Estimated by a model fitted to DFT

{"compound": "zinc-blende InP", "system": "Ca on the In site next to a Li_In substitution", "method": "ML-predicted HSE06", "binding energy (positive if they attract) (between neutral defects) [eV]": 0.52}
{"compound": "diamond-cubic Ge", "system": "Te-on-Ge substitution and N substituting for Ge side by side", "method": "estimated HSE06", "binding energy (positive if they attract) (Fermi level at the conduction band's bottom) [eV]": 1.77}
{"compound": "3C-SiC", "space_group": "F-43m", "system": "first-neighbour pair formed by the As_C substitutional defect and the H interstitial", "method": "ML-estimated HSE06", "complex binding energy, As_C(+1) + H_i(+1) → As_C–H_i(+2) [eV]": -0.39}
{"compound": "wurtzite AlN", "system": "first-neighbour pair formed by the H_i defect and Ga occupying one Al site", "method": "ML-predicted HSE06", "complex binding energy for total charge +1 [eV]": 0.16}
{"compound": "orthorhombic Si2N2O", "system": "single P atom replacing Si paired with the As-on-N substitution at nearest-neighbour distance", "method": "estimated HSE06", "binding energy associated with As_N(0) + P_Si(+1) → As_N–P_Si(+1) [eV]": 0.55}
{"compound": "ferroelectric orthorhombic HfO2", "system": "Cd on Hf's site next to Sr on Hf's site", "method": "ML-estimated HSE06", "binding energy when E_F lies at the host's own trapped hole's level [eV]": 0}
{"compound": "wurtzite GaN", "system": "Hf on Ga's site next to Zn on Ga's site", "method": "estimated HSE06", "reaction energy gain for Hf_Ga(+1) + Zn_Ga(-1) → Hf_Ga–Zn_Ga(0) [eV]": 0.57}
{"compound": "quartz-type GeO2", "system": "Na interstitial beside Te substituting for O", "method": "ML-predicted HSE06", "fixed-charge binding energy for Te_O(+2) + Na_i(+1) → Te_O–Na_i(+3) [eV]": -0.63}
{"compound": "diamond cubic Si", "space_group": "Fd-3m", "system": "interstitial Co next to interstitial H", "method": "surrogate HSE06", "binding energy of the +2 complex [eV]": -0.2}
{"compound": "α-Al2O3", "space_group": "R-3c", "system": "H at an interstitial site and W at a site normally held by Al side by side", "method": "ML-predicted HSE06", "neutral-state association energy [eV]": 2.56}
{"compound": "zinc-blende GaP", "space_group": "F-43m", "system": "Re on Ga's site next to interstitial Li", "method": "ML-HSE06", "binding energy of the pair in charge state 0 [eV]": 0.62}
{"compound": "HfZrO4", "space_group": "Pc", "system": "substitutional magnesium on the hafnium sublattice paired with substitutional tellurium on the oxygen sublattice, an ordered alloy", "method": "ML-predicted HSE06", "binding energy (positive if they attract) (between neutral defects) [eV]": 3.86}